Approximate values from a learned model:

With ML-DFT (r2SCAN), we obtain for AgRuF5 (space group C2/c) a clamped-ion dielectric permittivity ε(∞) of 3.41.
With ML-DFT (r2SCAN), we obtain for Ge1 Sc1 Se3 (space group P-31m) an electronic part of the relative permittivity at the r²SCAN level of 7.76.
With ML-hybrid DFT (HSE06), we obtain for CaGeO2(O2) (space group Pmma) a clamped-ion dielectric permittivity ε(∞) of 3.04.
With ML-hybrid DFT (HSE06), we obtain for FeNaC5O4 (space group C2/m) a clamped-ion dielectric permittivity ε(∞) of 3.29.